Estimates, from a fitted model

# ML-estimated hardness [HV]; ML-estimated average atomic volume [Å³]; ML-estimated energy of formation [eV atom⁻¹]; ML-estimated characteristic Debye temperature [K]
Ta0.99Re0.01, 124, 18.06, -0.03, 255
Na2Sn(AsSe3)2, 65, 26.6, -0.54, 173
Ti0.14Ta0.86C, 3015, 10.88, -0.78, 625
Zn2Sn, 246, 20.9, -0.01, 250
Sc3Si2, 865, 19.33, -0.92, 513
Nb0.749Ta0.321O2, 1188, 11.77, -2.84, 525
AlCo3B2, 1240, 9.14, -0.42, 695
SrPd3.5Ir1.5, 409, 17.74, -0.25, 269
Pt0.8Au0.2, 127, 15.32, 0.05, 223
Mg5Fe2, 252, 18.40, 0.06, 397
Ni0.82Ta0.04Mn0.06Al1.08, 970, 13.22, -0.57, 522
Sc0.89Yb0.11BO3, 845, 10.42, -3.36, 642
GaRb5Sn2, 94, 43.4, -0.30, 133
Ti2.97V0.03AlC2 (P63/mmc), 871, 12.72, -0.84, 753
EuSeO4 (Pnma), 382, 14.07, -2.12, 314
Mn2GaB2, 727, 9.61, -0.35, 564
Ti0.42V0.58C, 3458, 9.68, -0.75, 902
Mg0.035TiSi0.0085Sn0.8415Sb0.12, 524, 19.70, -0.48, 343
ErB4H, 2030, 9.18, -0.52, 659
ZrFeCoNi, 505, 13.81, -0.33, 361
CoSbSe, 889, 18.25, -0.37, 371
LuCr2Ni2, 447, 14.88, -0.16, 299
Cr2Si (I4/mcm), 1152, 12.05, -0.28, 682
SmEuCuTe3, 171, 29.4, -1.37, 180